Values estimated by a neural network for known or invented materials (not calculations):

## a-Si–Ba–Nb–Ge–O (18.4 at.% Si, 8.9 at.% Ba, 5 at.% Nb, 3.2 at.% Ge and 64.5 at.% O)
ML-r2SCAN with HSE06's shift results
remark: a learned potential made the glass; this method failed a lab check
estimated optical band gap (Tauc): 4.85 eV

## a-GaSbTe (atomic ratio Ga:Sb:Te = 29:28:43)
ML-r2SCAN with HSE06's shift results
remark: a learned potential made the glass; this method failed a lab check
estimated optical band gap (Tauc): 0.63 eV

## a-GeAsSe (atomic ratio Ge:As:Se = 35:27:38)
ML-r2SCAN with HSE06's shift results
remark: a learned potential made the glass; this method failed a lab check
estimated optical band gap (Tauc): 0.92 eV

## amorphous Si75Te25
ML-r2SCAN with HSE06's shift results
remark: a learned potential made the glass; this method failed a lab check
estimated optical band gap (Tauc): 1.05 eV

## a-B–Si–K–O (28.4 at.% B, 6.6 at.% Si, 6.2 at.% K and 58.8 at.% O)
ML-r2SCAN with HSE06's shift results
remark: a learned potential made the glass; this method failed a lab check
estimated optical band gap (Tauc): 7.32 eV

## amorphous Si60Al20N20 oxynitride with 72% N
ML-r2SCAN with HSE06's shift results
remark: a learned potential made the glass; this method failed a lab check
estimated optical band gap (Tauc): 4.53 eV

## a-GeTeSe (atomic ratio Ge:Te:Se = 25:8:67)
ML-r2SCAN with HSE06's shift results
remark: a learned potential made the glass; this method failed a lab check
estimated optical band gap (Tauc): 1.57 eV

## a-Hf–Zn–Si–Ti–O (18.7 at.% Hf, 11.9 at.% Zn, 4.1 at.% Si, 2.6 at.% Ti and 62.7 at.% O)
ML-r2SCAN with HSE06's shift results
remark: a learned potential made the glass; this method failed a lab check
estimated optical band gap (Tauc): 4.46 eV